Q: What does ML-r2SCAN+rVV10 give for ZrO2–MgO glass (66 mol% ZrO2, 34 mol% MgO) (remark: a learned potential made the glass)?
A: The modulus of elasticity is 137 GPa.

Q: What does ML-r2SCAN give for hexagonal TiZnLa3S7 (P6_3)?
A: The effective hole mass is 4.1 m_0.

Task: estimate the ML-r2SCAN result for Nb2Ga5 (P4/mbm).
Answer: Drude plasma frequency 3.05 eV

Task: estimate the ML-HSE06 with spin-orbit coupling where it matters, over all directions result for tetragonal SnHgTl2S4 (I-42m).
Answer: CBM effective mass 0.43 m_0

Q: What does ML-r2SCAN give for the (001) surface plane of monoclinic TiZnTl2O6 (P2_1/c)?
A: The specific surface energy is 0.96 J/m2.

Q: What does ML-HSE06 give for antisite O on the F sublattice (O_F) in orthorhombic Ga2GeO4F2 (Pnma) (remark: further charges may be stable)?
A: The ε(0/−) − Ev is 2.48 eV.

Task: estimate the ML-r2SCAN result for the (201) surface plane of triclinic Ir6Sn8V3Nb3Sr4 (P-1).
Answer: specific surface energy 1.28 J/m2

Task: estimate the ML-r2SCAN with hybrid band edges result for amorphous ScYO3 on Ge (remark: a learned potential made the glass; this method failed a lab check).
Answer: conduction band offset Ec(ScYO3) − Ec(Ge) 2.66 eV

Task: estimate the ML-r2SCAN result for M'-TaHoO4.
Answer: isotope-pure κph at T = 300 K, averaged over directions (BTE, r2SCAN) 6.7 W/mK

Task: estimate the ML-r2SCAN result for As2O3 (P2/c) (remark: without LO-TO splitting).
Answer: highest optical phonon frequency at Γ 841 cm-1

Task: estimate the ML-r2SCAN+U result for orthorhombic TaMgO3 (Cmcm) (300 K).
Answer: lattice thermal conductivity κl in the absence of isotopic disorder 11.0 W/mK

Task: estimate the ML-r2SCAN+rVV10 result for Al2O3–SrO–ZnO glass (65.3 mol% Al2O3, 23.1 mol% SrO, 11.6 mol% ZnO) (remark: a learned potential made the glass).
Answer: energy of formation from the elements -3.15 eV per atom